Machine-learning estimates, not calculations

At the ML-HSE06 level, carbon substituting for sulfur next to lanthanum replacing a tungsten atom in 2H-WS2 (P63/mmc) shows a binding energy (positive if they attract) (between neutral defects) of 1.18 eV.
According to estimated HSE06, the C_Al-H_i pair in wurtzite AlN (remark: shallow levels aren't counted) has a ε(-2/-4) measured down from the conduction band edge of 0.05 eV.
At the estimated HSE06 level, the H interstitial adjacent to an interstitial Li atom in cuprite Cu2O (remark: shallow levels aren't counted) shows a (+1/0) level measured from the valence band maximum of 0.63 eV.
At the ML-predicted HSE06 level, Cu on Zn's site next to interstitial F in wurtzite ZnO shows a binding energy (positive if they attract) (Fermi level at mid-gap) of 0.2 eV.
At the ML-predicted HSE06 level, Ag on Zr's site next to As on O's site in HfZrO4 (Pc) (an ordered alloy) shows a E_B (neutral) of 5.6 eV.
At the surrogate r²SCAN level, vanadium migration by the interstitial mechanism in MoS2 (P63/mmc) (bulk 2H, charge +2) shows a migration barrier of 1.36 eV.
At the surrogate HSE06 level, P on O's site next to Zn on Ge's site in rutile GeO2 shows a binding energy associated with P_O(+5) + Zn_Ge(0) → P_O–Zn_Ge(+5) of 4.58 eV.
According to ML-HSE06, S on O's site next to Ta on Hf's site in ferroelectric orthorhombic HfO2 has a binding energy for S_O(+4) + Ta_Hf(+1) → S_O–Ta_Hf(+5) of -0.35 eV.
According to ML-estimated HSE06, As substituting for O paired with one Ca atom in place of a host In atom at nearest-neighbour distance in InGaZnO4 (P2/m) (an ordered alloy) has a complex binding energy, As_O(+1) + Ca_In(-1) → As_O–Ca_In(0) of 0.53 eV.
At the surrogate HSE06 level, Ni migration by the interstitial mechanism in Ge (Fd-3m) (diamond-cubic, charge +2) shows a migration energy of 0.52 eV.
According to ML-estimated HSE06, a missing indium atom paired with a nitrogen atom at an interstitial site in zinc-blende InP has a charge-conserving binding energy for v_In(0) + N_i(+1) → v_In–N_i(+1) of 1.76 eV.
According to surrogate HSE06, N at an O site beside Mo at a Zr site in monoclinic ZrO2 (P21/c) (remark: shallow levels aren't counted) has a transition level below conduction band (-1/-2) of 0.39 eV.
At the estimated r2SCAN level, the -2 state of vacancy-mediated Nb_Be (V_Be partner) in BeO (P63mc) (wurtzite) shows an energy barrier for diffusion (excluding formation) of 2.48 eV.
According to surrogate r2SCAN, Sn_i [+4] in Sc2O3 (bixbyite) has a migration energy of 2.13 eV.
According to estimated HSE06, phosphorus at a gallium site next to a Te_O substitution in β-Ga2O3 (remark: shallow levels aren't counted) has a +2/0 thermodynamic level (from VBM) of 3.46 eV.
According to estimated HSE06, the Mo_In-Mo_In pair in bixbyite In2O3 (Ia-3) has a binding energy (attraction positive) for Mo_In(+1) + Mo_In(+2) → Mo_In–Mo_In(+3) of -0.38 eV.
According to ML-HSE06, the nearest-neighbour configuration of a single In atom replacing Ti and substitutional Y on the Ti site in anatase TiO2 (remark: shallow levels aren't counted) has a thermodynamic +1/0 level above the valence band of 0.77 eV.
At the ML-HSE06 level, a complex of substitutional Ga on the Mg sublattice and a Lu atom occupying a Mg site in rock-salt MgO (remark: shallow levels aren't counted) shows a +2/0 ionization level above the VBM of 5.11 eV.
At the surrogate HSE06 level, a complex of Cu on the Ga site and a Na atom occupying a Ga site in zinc-blende GaAs (remark: shallow levels aren't counted) shows a ε(-1/-2) above the valence band maximum of 0.4 eV.
At the ML-estimated HSE06 level, the 1NN complex of substitutional Mn on the Ga site with Cu at a site normally held by Ga in wurtzite GaN shows a binding energy of the -3 complex of -0.88 eV.
At the ML-predicted HSE06 level, Cl on O's site next to Sc on Hf's site in zircon-type HfSiO4 shows a reaction energy gain for Cl_O(+1) + Sc_Hf(0) → Cl_O–Sc_Hf(+1) of 0.83 eV.
At the estimated HSE06 level, a single Fe interstitial paired with Zn at a site normally held by Al at nearest-neighbour distance in α-Al2O3 (R-3c) (remark: shallow levels aren't counted) shows a (+2/+1) level measured from the valence band maximum of 2.09 eV.
At the surrogate HSE06 level, the nearest-neighbour pair of B occupying one C site and interstitial Na in diamond shows a binding energy for E_F pinned at the valence band's top of 1.25 eV.
According to ML-HSE06, Zr substituting for Y next to substitutional La on the Y site in cubic Y2O3 (Ia-3) (remark: shallow levels aren't counted) has a +1/0 ionization level above the VBM of 5.08 eV.